We note that BaTeCr0.05Cu0.95F (P4/nmm) has an ML-estimated bandgap of 2.29 electron volts.

We note that Bi1 Er3 K3 La3 Se12 has an ML-estimated bandgap of 1.91 electron volts.